{"compound": "Sb2O3", "space_group": "C2/m", "method": "ML-r²SCAN+rVV10 shifted to the HSE06 gap", "long-wavelength index of refraction": 2.19}
{"compound": "BaMgGeS4", "space_group": "P21/m", "method": "ML-r²SCAN+rVV10 shifted to the HSE06 gap", "long-wavelength index of refraction": 2.21}
{"compound": "Tl2MnCl6", "space_group": "Fm-3m", "method": "ML-r²SCAN+U+rVV10 shifted to the HSE06 gap", "long-wavelength index of refraction": 2.24}
{"compound": "Cs3CrF6", "space_group": "C2/m", "method": "ML-r²SCAN+U shifted to the HSE06 gap", "long-wavelength index of refraction": 1.510}